Rough figures, taken from calculations and perturbed at random.

What does approximate r²SCAN give for the segregation energy from bulk GaAs of indium sitting on aluminum or gallium sites where the Al0.5Ga0.5As layer meets the underlying GaAs(001) (0.78×10¹⁴ per cm²)? about 0.1 eV.
In the case of antimony sitting on arsenic or phosphorus sites where the In0.5Ga0.5As layer meets the underlying InP(001) (1.43×10¹⁴ per cm²), the segregation energy from bulk InP from approximate r²SCAN is 0.0 eV.
If approximate HSE06 is used for the O interstitial at the interface between GaP and the Si(001) substrate (1.69×10¹⁴ per cm²), the resulting segregation energy from bulk GaP is -1.59 eV.
The short answer is that the approximate HSE06 segregation energy from bulk Si0.5Ge0.5 for Sn replacing Ge or Si at the interface between Si0.5Ge0.5 and the Si(001) substrate (1.69×10¹⁴ per cm²) (remark: the alloy is an ordered stand-in) is about 0.0 eV.
[approximate r²SCAN] The impurity energy at the interface relative to the Si interior for the O interstitial at the interface between Si0.75Ge0.25 and the Si(110) substrate (0.6×10¹⁴ per cm²) (remark: the alloy is an ordered stand-in) is about -0.14 eV.
For the impurity energy at the interface relative to the Ge interior of substitutional Zn on the Ge site at the GaAs/Ge(110) interface (1.46×10¹⁴ per cm²), approximate r²SCAN yields -0.14 eV.
Approximate r²SCAN puts the impurity energy at the interface relative to the Si interior for the F interstitial at the interface between Si0.75Ge0.25 and the Si(001) substrate (1.69×10¹⁴ per cm²) (remark: the alloy is an ordered stand-in) at 0.00 eV.
The approximate HSE06 result for the impurity energy at the interface relative to the Si interior of Te in place of Ge or Si at the interface of Si on Si0.75Ge0.25(001) (1.66×10¹⁴ per cm²) (remark: the alloy is an ordered stand-in) is about -0.08 eV.
The segregation energy from bulk Al0.25Ga0.75As that approximate r²SCAN assigns to boron sitting on aluminum or gallium sites where the Al0.25Ga0.75As layer meets the underlying GaAs(001) (0.78×10¹⁴ per cm²) is -0.02 eV.
The impurity energy at the interface relative to the Ge interior for the Li interstitial at the interface between Ge and the Si(111) substrate (1.95×10¹⁴ per cm²), according to approximate HSE06, is about -0.1 eV.
For Bi in place of As at the interface of Al0.25Ga0.75As on GaAs(001) (1.56×10¹⁴ per cm²), we find the approximate r²SCAN segregation energy from bulk Al0.25Ga0.75As to be about -0.06 eV.
Going by approximate HSE06, the segregation energy from bulk InP for zinc sitting on aluminum or indium sites where the In0.5Al0.5As layer meets the underlying InP(001) (1.43×10¹⁴ per cm²) should be about -0.11 eV.
The segregation energy from bulk GaAs obtained with approximate r²SCAN for manganese sitting on gallium or indium sites where the In0.25Ga0.75As layer meets the underlying GaAs(001) (1.56×10¹⁴ per cm²) is -0.3 eV.
Using approximate r²SCAN, we find that the impurity energy at the interface relative to the Ge interior for Si0.5Ge0.5 on Ge(001) with a substitutional Te impurity (Ge or Si site) at the interface (1.55×10¹⁴ per cm²) (remark: the alloy is an ordered stand-in) is about -0.2 eV.
Our approximate r²SCAN estimate of the segregation energy from bulk In0.5Ga0.5P for Zn in place of Al, Ga or In at the interface of In0.5Al0.5P on In0.5Ga0.5P(001) (0.78×10¹⁴ per cm²) is about 0.05 eV.
The impurity energy at the interface relative to the Si interior for P in place of Ge or Si at the interface of Ge on Si(110) (1.59×10¹⁴ per cm²), according to approximate HSE06, is about 0.08 eV.
In approximate HSE06, the segregation energy from bulk In0.5Ga0.5As associated with B_Al, B_Ga or B_In at the In0.5Al0.5As/In0.5Ga0.5As(001) interface (1.44×10¹⁴ per cm²) is about -0.01 eV.
Modelling the H interstitial at the interface between Si0.75Ge0.25 and the Si(001) substrate (0.84×10¹⁴ per cm²) (remark: the alloy is an ordered stand-in) with approximate r²SCAN, one finds that the impurity energy at the interface relative to the Si interior is about -0.03 eV.
